Estimates for ideal, clean interfaces

crystal	theory	remark	work of separation [J/m²]
LiGa(100)/tantalum diboride (10-12) interface	ML-r2SCAN+rVV10	-	2.95
zirconium(10-10)/thorium silicate (110) interface	ML-r2SCAN+rVV10	this method failed a lab check: work of separation	2.01